Surrogate-model predictions

crystal	functional	interfacial work of separation [J/m2]
I4/mcm SrS2(112) on R-3m KSmS2(10-14)	ML-estimated r2SCAN+rVV10	0.6
Fd-3m ScNi2(111) on P6/mmm LaGa2(0001)	ML-estimated r2SCAN+rVV10	3.4